However they are worded, all statements below give machine-learned estimates of the named method's results, not calculations or measurements. Some random noise has been added.

Note that the estimated DFT-r2SCAN relaxed separation energy per unit area for the gold (111)/Ti-ended 211 MAX-structured Ti2SC (0001) interface with 4.8 atoms of H per square nanometre (remark: not checked against measurements) is about 2.3 J/m².
Note on the cobalt (0001)/rock salt-structured titanium nitride (110) interface with 3.2 atoms/nm² of H (remark: this method has passed no lab check, and failed one on pairs that react): work of separation (relaxed, with the impurity staying on whichever surface gives the lower energy) with estimated r2SCAN+rVV10 is about 2.8 J/m².
With the estimated r2SCAN+rVV10 functional, the work of separation (relaxed separated slabs minus the joined interface, per unit area, with the impurity on its preferred side) for the cerium (001)/anti-CdI2-structured tantalum hemicarbide (01-12) boundary decorated with 6.2 atoms of S per square nanometre (remark: this method has passed no lab check, and failed one on pairs that react) works out to 2.5 J/m².
Turning to a film of nickel monoaluminide (110) on molybdenum disilicide-structured molybdenum disilicide (001) with 11.4 atoms of H per square nanometre at the interface (remark: this method has passed no lab check, and failed one on pairs that react), the estimated r2SCAN+rVV10 film-substrate work of separation (including relaxation, with the impurity remaining on the surface where it is more stable) amounts to about 1.9 J/m².
The estimated DFT-r2SCAN value of the work of separation (relaxed, with the impurity staying on whichever surface gives the lower energy) for scheelite-structured calcium molybdate (001) coated with gold (001), with F at a coverage of 1/4 ML at the boundary (remark: not checked against measurements) is 0.5 J/m².
The table lists the estimated r2SCAN+rVV10 interfacial work of separation for antimony (0001) on tugarinovite-structured tungsten dioxide (111) with Si at a coverage of 0.57 ML between them (remark: this method has passed no lab check, and failed one on pairs that react) as 0.8 J/m².
For a system consisting of titanium nitride (001)/α-MoB-structured tungsten monoboride (112) with B at 2.6 atoms per nm² between film and substrate (remark: this method has passed no lab check, and failed one on pairs that react), the estimated r2SCAN+rVV10 work of separation (relaxed, with the impurity staying on whichever surface gives the lower energy) is about 2.7 J/m².
